At the ML-r2SCAN+rVV10 level, the (01-18) surface of Zn2B8Sb9P4Au (R3m) shows a workfunction of 4.79 eV.

According to ML-r2SCAN meta-GGA, the (2 0 1) surface of Ir₂ZnSi₂ (Cmme, #67) has a workfunction of 4.87 eV.

According to ML-r2SCAN meta-GGA, the (1 3 0) surface of Ti₃NbC₃ (Cmcm, #63) has a workfunction of 3.90 eV.

At the ML-r2SCAN+rVV10 level, the (1 1 1) surface of Sr₂CaGaO (P4/mmm, #123) shows a workfunction of 2.90 eV.

At the ML-r2SCAN meta-GGA level, the (1 0 1) surface of Co₇Ni₂ (Cmcm, #63) shows a workfunction of 4.78 eV.

At the ML-r2SCAN meta-GGA level, the (1 1 -4) surface of Rb₃Be₃Zn₄ (P2₁/m, #11) shows a workfunction of 2.48 eV.

At the ML-r2SCAN meta-GGA level, the (0001) surface of HfZn₂C₂ (P-3m1, #164) shows a workfunction of 4.06 eV.

According to ML-r2SCAN meta-GGA, the (3 1 -1) surface of Zr₃ZnGa₃ (C2/m, #12) has a workfunction of 4.25 eV.